Task: estimate the ML-r2SCAN+rVV10 result for the (001) Bi3Mg4SrCl3O8 surface in P4/nmm.
Answer: surface energy 0.22 J/m2

Q: What does ML-r²SCAN give for amorphous SiO2/HfO2 with an oxide layer of 50% Nd and 50% Nb (remark: a learned potential made the glass; this method failed a lab check; the HfO2 is largely crystalline)?
A: The threshold shift is -0.311 V.

Task: estimate the ML-r2SCAN+rVV10 with HSE06 band edges result for R-3 ZnTiO3(0001) on P63mc ZnS(0001)A [4H polytype], fit 2.
Answer: valence offset (film less substrate) -0.97 eV

Q: What does ML-HSE06 give for Fe_Ga in ordered Ga0.25Al0.75N in Pm (remark: further charges may be stable)?
A: The transition level above valence band (+1/0) is 0.35 eV.

Task: estimate the ML-r2SCAN+rVV10 result for amorphous Ge-S-Sb (31 at.% S and 28 at.% Sb, balance Ge) (remark: a learned potential made the glass).
Answer: density 4.68 g/cm³

Q: What does ML-r²SCAN give for SrB2C6 in Fmm2?
A: The static permittivity is 13.1.

Q: What does ML-HSEsol give for In2AgSbS2 in I-4m2?
A: The static permittivity is 12.3.

Task: estimate the ML-r2SCAN+rVV10 result for amorphous As-Te-S-Sn (29 at.% Te, 16 at.% S and 15 at.% Sn, balance As) (remark: a learned potential made the glass).
Answer: formation energy -0.01 eV/atom